A fitted model's guesses.

## bilayer SrCl2
ML-r2SCAN+rVV10 results
remark: this method failed a lab check
separation energy per unit area: 0.266 J/m²

## two-layer TcO3F
ML-r2SCAN+rVV10 results
remark: this method failed a lab check
separation energy per unit area: 0.277 J/m²

## two-layer Ti2PS2
ML-r2SCAN+rVV10 results
remark: this method failed a lab check
separation energy per unit area: 0.371 J/m²

## two-layer TiBr2
ML-r2SCAN+rVV10 results
remark: this method failed a lab check
separation energy per unit area: 0.201 J/m²

## bilayer CoGa2Se2S2
ML-r2SCAN+rVV10 results
remark: this method failed a lab check
separation energy per unit area: 0.276 J/m²

## two-layer CaHBr
ML-r2SCAN+rVV10 results
remark: this method failed a lab check
separation energy per unit area: 0.278 J/m²

## bilayer VIrZn4
ML-r2SCAN+rVV10 results
remark: this method failed a lab check
separation energy per unit area: 0.432 J/m²

## two-layer FeBr3
ML-r2SCAN+rVV10 results
remark: this method failed a lab check
separation energy per unit area: 0.202 J/m²

## bilayer Cr3Te4
ML-r2SCAN+rVV10 results
remark: this method failed a lab check
separation energy per unit area: 0.390 J/m²

## two-layer SnCl2
ML-r2SCAN+rVV10 results
remark: this method failed a lab check
separation energy per unit area: 0.247 J/m²

## two-layer SnSb2Te6
ML-r2SCAN+rVV10 results
remark: this method failed a lab check
separation energy per unit area: 0.349 J/m²

## bilayer ZrTe5
ML-r2SCAN+rVV10 results
remark: this method failed a lab check
separation energy per unit area: 0.270 J/m²

## two-layer ThTe2
ML-r2SCAN+rVV10 results
remark: this method failed a lab check
separation energy per unit area: 0.255 J/m²

## bilayer Na2Hf(OH)6
ML-r2SCAN+rVV10 results
remark: this method failed a lab check
separation energy per unit area: 0.456 J/m²

## two-layer NpI3
ML-r2SCAN+rVV10 results
remark: this method failed a lab check
separation energy per unit area: 0.221 J/m²

## two-layer (IO)2SO4
ML-r2SCAN+rVV10 results
remark: this method failed a lab check
separation energy per unit area: 0.266 J/m²

## bilayer Pt2AsSe2
ML-r2SCAN+rVV10 results
remark: this method failed a lab check
separation energy per unit area: 0.464 J/m²

## two-layer CoS
ML-r2SCAN+rVV10 results
remark: this method failed a lab check
separation energy per unit area: 0.412 J/m²

## two-layer HfTeSe
ML-r2SCAN+rVV10 results
remark: this method failed a lab check
separation energy per unit area: 0.287 J/m²

## two-layer CrAgSb2Te6
ML-r2SCAN+rVV10 results
remark: this method failed a lab check
separation energy per unit area: 0.371 J/m²

## two-layer ZnAsTe3
ML-r2SCAN+rVV10 results
remark: this method failed a lab check
separation energy per unit area: 0.319 J/m²

## two-layer InSe
ML-r2SCAN+rVV10 results
remark: this method failed a lab check
separation energy per unit area: 0.240 J/m²

## two-layer Na3TeO3(OH)
ML-r2SCAN+rVV10 results
remark: this method failed a lab check
separation energy per unit area: 0.332 J/m²

## two-layer TaSe2
ML-r2SCAN+rVV10 results
remark: this method failed a lab check
separation energy per unit area: 0.359 J/m²

## two-layer AlS
ML-r2SCAN+rVV10 results
remark: this method failed a lab check
separation energy per unit area: 0.225 J/m²

## two-layer NbTe2
ML-r2SCAN+rVV10 results
remark: this method failed a lab check
separation energy per unit area: 0.452 J/m²

## two-layer OsOI2
ML-r2SCAN+rVV10 results
remark: this method failed a lab check
separation energy per unit area: 0.296 J/m²

## two-layer GeAsSe
ML-r2SCAN+rVV10 results
remark: this method failed a lab check
separation energy per unit area: 0.272 J/m²

## two-layer MnPt2S
ML-r2SCAN+rVV10 results
remark: this method failed a lab check
separation energy per unit area: 0.484 J/m²

## two-layer TeI2
ML-r2SCAN+rVV10 results
remark: this method failed a lab check
separation energy per unit area: 0.220 J/m²

## two-layer AlNBr3F3
ML-r2SCAN+rVV10 results
remark: this method failed a lab check
separation energy per unit area: 0.227 J/m²

## two-layer ZrCl2S2
ML-r2SCAN+rVV10 results
remark: this method failed a lab check
separation energy per unit area: 0.222 J/m²